| formula | space group | case | theory | remark | result |
|---|---|---|---|---|---|
| amorphous gallium-germanium-arsenic-selenium-sulfur (7 at.% Ga, 8 at.% Ge, 22 at.% As, 51 at.% Se and 12 at.% S) | - | - | an ML model of a learned potential | - | volumetric mass density 4.05 g/cm³ |
| Ge2SbAs3 | Immm | (010) surface | ML-LDA | - | surface formation energy 0.48 J/m^2 |
| a-Sc-Si-Mg-O (cation ratio Sc:Si:Mg = 43:39:18) | - | - | ML-r2SCAN | a learned potential made the glass | ΔE$_{form}$ -3.24 eV atom⁻¹ |
| tetragonal Pd$_8$Se$_9$Te$_3$Zr$_4$ | P4mm | - | ML-r²SCAN+rVV10 | - | formation energy -0.84 eV atom⁻¹ |
| rhombohedral AlCMg$_2$ | R$\bar{3}$m | (Mg_Al + Al_Mg) defect complex, charge: 0 | ML-r2SCAN | - | formation energy of a close antisite pair 0.57 eV |
| monoclinic GdLiMgO$_6$W | P2$_1$ | - | ML-r2SCAN | - | hole eff. mass 6.7 mₑ |
| LiSi2As3 | Pm | - | ML-HSE06 | - | predicted bandgap 0.84 eV |
| tetragonal ordered Ge$_{0.75}$Si$_{0.25}$S$_2$ | P$\bar{4}$2m | - | ML-HSE06 | - | predicted bandgap 2.30 eV |